MgMnGeO4 [P4122] / ML-r2SCAN+U / shear elastic modulus 75 GPa
amorphous Ge33Ga5Zn30Se32 / an ML model of a learned potential / mass per unit volume 4.6 g/cm3